Estimates, from a fitted model

# ML-estimated highest Γ-point phonon frequency [cm^-1]; ML-estimated total thermal conductivity [W/mK]; ML-estimated Debye temperature θ_D [kelvins]
Ba7Si2Se11 | 423 0.78 194
Nd2(SnO3)3 | 732 4.5 487
cupric selenate (CuSeO4) | 937 3.1 341
Ba6Ni25O27 | 617 5.0 368
Co3Se2 (R32, No. 155) | 282 2.7 323
Fe0.02Sc0.98O | 491 19 657
Ba2SrOsO6 | 769 1.8 313
Eu2Ca3MoO9 | 755 2.6 433